crystal  space group  system  functional  E_mig [eV]
BaAlScS3  Cmcm  Al migration by the interstitial mechanism, charge: 1, path: the easiest  ML-r2SCAN on a learned potential's paths  0.79
AuFeSe₂  Pna2₁, no. 33  Se vacancy (V_Se) diffusion, ion charge: -2, path: the easiest  ML-HSE06 on a learned potential's paths  0.75
GaHfNi₂  P6₃/mmc, no. 194  Hf diffusing interstitially, path: the easiest  ML-r2SCAN on a learned potential's paths  1.15
bixbyite-type Bi₂O₃  -  Bi diffusing interstitially, ion charge: 3, path: the easiest  ML-HSE06 on a learned potential's paths  0.71
InO₃Sc  Pna2₁, no. 33  O vacancy (V_O) diffusion, ion charge: -2, path: the easiest  ML-r2SCAN on a learned potential's paths  0.69
Mg₄O₅V  C2/m, no. 12  vanadium vacancy (Vac_V) diffusion, ion charge: 2, path: the easiest  ML-r2SCAN+U on a learned potential's paths  2.19
Sc4Ge2PbO12  Cmc21  O migration by the vacancy mechanism, charge: -2, path: the easiest  ML-r2SCAN on a learned potential's paths  0.88
Cu3TaSSe3  P-1  Cu migration by the vacancy mechanism, charge: 1, path: the easiest  ML-HSE06 on a learned potential's paths  0.86